Surrogate-model predictions

ML-estimated r2SCAN+rVV10 run on Ag2BaS2(0001) [P-3m1] with a Ta2GaC(0001) [P6_3/mmc] overlayer (remark: this method failed a lab check: work of separation) finished: work of separation = 2.11 J/m²
ML-estimated r2SCAN+rVV10 run on Im-3m Fe(110) on Fm-3m Rh2P(111) finished: work of separation = 3.25 J/m²
ML-estimated r2SCAN+rVV10 run on HfPdSn(100) [F-43m] with a TiC(100) [Fm-3m] overlayer (remark: this method failed a lab check: work of separation) finished: work of separation = 2.43 J/m²
ML-estimated r2SCAN+rVV10 run on LaZn5(10-10) [P6/mmm] with a BiTi8O7(010) [Cmmm] overlayer finished: work of separation = 1.65 J/m²
ML-estimated r2SCAN+rVV10 run on Bi2Al4O9(001) [Pbam] with a GaAs(100) [F-43m] overlayer finished: work of separation = 1.05 J/m²
ML-estimated r2SCAN+rVV10 run on Fm-3m TaN(100) on Fm-3m Ca(100) finished: work of separation = 1.4 J/m²
ML-estimated r2SCAN+rVV10 run on SrMg2As2(10-11) [P-3m1] with a PbSe(100) [Fm-3m] overlayer finished: work of separation = 0.78 J/m²
ML-estimated r2SCAN+rVV10 run on Pmmn TaNi3(010) on F-43m InP(110) (remark: this method failed a lab check: work of separation) finished: work of separation = 3.21 J/m²